# Surrogate-model predictions for real and hypothetical materials (not first-principles results)

When the YCa2KTe4(310) surface [Cmmm, #65] is calculated with ML-r²SCAN+rVV10, the surface energy is 0.4 J/m².
We ran ML-r²SCAN+rVV10 on the NpBa2S6(102) surface [P4_2/nmc, #137] and found that its surface energy is 0.6 J/m².
When the Hg2Ac(0001) surface [P6/mmm, #191] is calculated with ML-DFT-r2SCAN, the surface energy is 0.8 J/m².
When the (211) surface of HoScS3 [Pnma] is calculated with ML-DFT-r2SCAN, the surface energy is 0.8 J/m².
When the (100) surface of PrIr2Ge2 [P4/nmm] is calculated with ML-DFT-r2SCAN, the surface energy is 1.4 J/m².
We ran ML-DFT-r2SCAN on the (105) surface of La7Sr(O2)8 [I-42m] and found that its surface energy is 0.7 J/m².
When the In2SrP2(10-3) surface [P2_1/m, #11] is calculated with ML-r²SCAN+rVV10, the surface energy is 0.7 J/m².
When the (10-11) surface of TiZrN2 [P63/mmc] is calculated with ML-DFT-r2SCAN, the surface energy is 2.1 J/m².